Surrogate-model predictions (not calculations):

InF (space group P-43m) was studied in ML-r2SCAN, where its formation energy equals -1.72 eV per atom. Within ML-r2SCAN with HSE06 band edges, substitutional nitrogen on the germanium site in GeO6Sn2 (space group C2/c, No. 15) (remark: further charges may be stable) is found to have a (−1/0) defect level above the top of the valence band of 2.77 eV. Within ML-r2SCAN, AlGe2Ni3Sc3 (space group P-4m2, No. 115) is found to have a free-carrier plasma frequency of 3.49 eV. Substitutional manganese on the antimony site in NiSbSc (space group F-43m, No. 216) was studied in ML-r2SCAN with HSE06 band edges (remark: further charges may be stable), where its (−1/0) defect level above the top of the valence band equals 0.11 eV. Within ML-r2SCAN+rVV10, Ac3OTi (space group P-1, No. 2) is found to have a predicted VBM–CBM gap of 0.00 eV. Within ML-HSE06, the (100) O3SrZr surface (space group Pnma, No. 62) (from the bulk band edges) is found to have a valence band maximum below the vacuum level of 7.28 eV. cubic TiIr3 (110) on a cubic Li3Sb (110) substrate, coincidence cell 2 was studied in ML-r2SCAN+rVV10 with HSE06 band edges (remark: this method failed a lab check), where its ΦBn equals 0.62 eV. CdLi4O12U3 (space group Im-3m, No. 229) was studied in ML-r2SCAN, where its effective hole mass equals 2.10 m0.